## BaSbS2F in P21, (001) surface, from the bulk band edges
ML-r2SCAN results
IP: 5.62 eV

## BaGa₄O₇ in C2/c, No. 15, (110) surface, from the bulk band edges
ML-HSE06 results
IP: 6.94 eV